At the ML-r²SCAN+rVV10 level, Cr(110) on MoO2(010) (tugarinovite structure) (remark: this method failed a lab check) shows a work of adhesion (limited to the metal's work of cohesion) of 3.31 J m-2. At the ML-r2SCAN meta-GGA level, Ti2AgRh (Fm-3m) shows an imaginary part of the interband dielectric function at 1.25 eV of 25.5. According to ML-r2SCAN meta-GGA, SrMnSi2S6 (C2/c) has a universal anisotropy index A^U of 0.43. According to ML-r2SCAN meta-GGA, Ba2Pt5Ge4 (No. 64) has a small-sphere absorption in water over the 700–1350 nm range of 6.78 μm²/μm³. According to ML-r2SCAN meta-GGA, Sr3Ta6Sn4O26 (No. 189) has a modulus of hydrostatic compression of 129 GPa. According to ML-r2SCAN meta-GGA, LaGaF6 (No. 3) has an electron DOS mass m_de of 22.1 m₀. At the ML-r²SCAN+SOC level, MgZnSe2 (Cm) shows a spin-splitting coefficient α_VB of 0.0879 eV Å. According to ML-r2SCAN meta-GGA, TaFe3C (P4/mmm) has an imaginary part of the interband dielectric function at 1 eV of 32.1. At the ML-r2SCAN meta-GGA level, Th4OsCSb2 (P-3m1) shows a L* of 72.1. According to ML-r2SCAN meta-GGA, YGeMg (No. 198) has an imaginary part of the interband dielectric function at 1.25 eV of 20.1. At the ML-HSE06 hybrid DFT level, LiTaF6 (No. 148) shows an optical anisotropy Δn of 0.005. At the ML-r²SCAN+rVV10 with HSE06 band edges level, tetragonal CuInS2(110) with a monoclinic AlGa3N4(010) [wurtzite (11-20)] overlayer shows a CBM of the film relative to the substrate of 1.48 eV. According to ML-r2SCAN meta-GGA, Ta2Sc4ZnGeC4 (No. 187) has a cohesive energy of the solid of 6.36 eV per atom. According to ML-HSE06+SOC, the interface of Al0.4375In0.5625P with AlAs, strained to Si0.75Ge0.25 (110) has a predicted bandgap of the second layer of 1.51 eV. According to ML-r2SCAN meta-GGA, YP5 (No. 11) has a second-order elastic constant C11 of 124 GPa. At the ML-r2SCAN meta-GGA level, ordered Cd0.5Zn0.5Se (No. 33) shows a Debye temperature θ_D from the average phonon frequency of 265 K.